Machine-learned estimates follow: all values approximate what the named method would give, and none is a calculation or measurement. Some random noise has been added.

Q: What is the estimated HSE06 full dissociation energy (cost of separating the cluster into a vacancy and individual dopants, all neutral) for a monovacancy with three Si and one Bi substituted in its first shell in germanium? A: 2.25 eV.
Result for RuZn3 on Si(001) with interstitial Na at the interface (remark: an idealized interface), estimated r2SCAN level, dopant segregation energy (best interface site relative to the semiconductor interior, negative if the interface is preferred): -2.21 eV.
The estimated HSE06 value of the neutral complex binding energy for a defect pair in monolayer WS2 with Sb substituting for S next to Si at a site normally held by S is 1.2 eV.
The table lists the estimated HSE06 pair stabilization energy (energy saved by combining two neutral defects into a neutral complex) for the nearest-neighbour configuration of one P atom in place of a host Si atom and Co on the Si sublattice in SiGe (F-43m) as 1.8 eV.
The estimated r2SCAN number for the relaxed work of separation of a layer of Ag(111) on a substrate of SrO-ended cubic perovskite-type SrTiO3(001) with 11.0 Cl atoms per square nanometre sandwiched between them (remark: not checked against measurements) is 0.52 J/m².
Q: What is the estimated r2SCAN+rVV10 relaxed work of separation for RuAl(110) deposited over 5.1 atoms/nm² of Si on β-gallia-type Al2O3(100) (remark: this method failed a lab check: a work of adhesion's change between two substrates)? A: 0.18 J/m2.
Property: dopant segregation energy (best interface site relative to the semiconductor interior, negative if the interface is preferred); system: the Mn interstitial at the interface between VH2 (relaxed from COD 1538936) and Si(001) (remark: an idealized interface); estimated r2SCAN value: about -2.52 eV.
The defect-pair binding energy (all species neutral, positive for attraction) that estimated HSE06 assigns to the nearest-neighbour pair of one Br atom in place of a host O atom and the B-on-Zn substitution in ZnO (P63mc) is 0.7 eV.
Note that the estimated r2SCAN dopant segregation energy (best interface site relative to the semiconductor interior, negative if the interface is preferred) for Al on the Ge sublattice at the interface between TiN and Ge(110) (remark: an idealized interface) is -0.3 eV.
The estimated r2SCAN relaxed adhesion energy (work per area to split the interface, minimized over which surface keeps the impurity) for an overlayer of Sn(100) on AlF3(11-20) (rhombohedral trifluoride structure) with 7.7e14 Cl atoms per square centimetre at the buried interface (remark: not checked against measurements) is 0.27 J/m2.
The estimated HSE06 value of the binding energy for a single Zr adatom adjacent to one P atom in place of a host Mo atom in monolayer MoS2 (remark: all defects neutral) is about 3.71 eV.
The estimated HSE06 number for the total vacancy-dopant binding energy of the NTe2V complex in silicon (remark: all defects neutral) is 8.0 eV.
